Estimates for ideal, clean interfaces

With estimated r2SCAN+rVV10, we obtain for the tetragonal RbN₃(001)/rhombohedral RbTbSe₂(101̄4) interface a work of separation of 0.5 J/m². With estimated r2SCAN+rVV10, we obtain for Ti(0001) in contact with SnO(001) (litharge structure) (remark: this method failed a lab check: a work of adhesion's change between two substrates) a work of separation of 1.49 J/m². With estimated r2SCAN+rVV10, we obtain for AgMg(110) in contact with V-terminated V₃Si(001) (A15 structure) (remark: this method has passed no lab check, and failed one on pairs that react) a work of separation of 2.42 J/m². With estimated r2SCAN+rVV10, we obtain for the rhombohedral PdCoO₂(011̄5)/cubic ZrMo₂(111) interface a work of separation of 4.64 J/m². Calculations on the rhombohedral Ga₃PO₇(112̄0)/cubic Li₃Sb(100) interface with estimated r2SCAN+rVV10 yield a work of separation of 3.22 J/m². With estimated r2SCAN+rVV10, we obtain for the orthorhombic Co₂Si(001)/cubic Cs(110) interface a work of separation of 1.01 J/m². Calculations on the hexagonal Ti₃SiC₂(0001)/hexagonal CoSn(0001) interface with estimated r2SCAN+rVV10 yield a work of separation of 4.66 J/m². With estimated r2SCAN+rVV10, we obtain for the cubic NdSb(100)/tetragonal NbTe₄(110) interface a work of separation of 0.69 J/m². With estimated r2SCAN+rVV10, we obtain for the cubic LaPb₃(100)/trigonal Sc₂C(101̄0) interface a work of separation of 1.74 J/m². With estimated r2SCAN+rVV10, we obtain for I4/mcm Ni2B(211) on I-42d CuGaSe2(110) (remark: this method failed a lab check: work of separation) a work of separation of 1.74 J/m². Calculations on P21/m HfSe3(001) on F-43m InAs(110) with estimated r2SCAN+rVV10 yield a work of separation of 0.25 J/m². Calculations on the orthorhombic TiGe₂(111)/orthorhombic Ru₂Si(100) interface with estimated r2SCAN+rVV10 yield a work of separation of 3.85 J/m². Calculations on the cubic Bi₁₂GeO₂₀(100)/cubic SrO(100) interface with estimated r2SCAN+rVV10 yield a work of separation of 0.84 J/m². With estimated r2SCAN+rVV10, we obtain for the tetragonal Hf₂Ge(112)/tetragonal MgF₂(101) interface (remark: this method failed a lab check: work of separation) a work of separation of 1.1 J/m². Calculations on the orthorhombic Ga(111)/cubic TiTc(110) interface with estimated r2SCAN+rVV10 yield a work of separation of 3.65 J/m². Calculations on the hexagonal Ti(101̄1)/hexagonal MgB₂(101̄1) interface with estimated r2SCAN+rVV10 yield a work of separation of 4.01 J/m².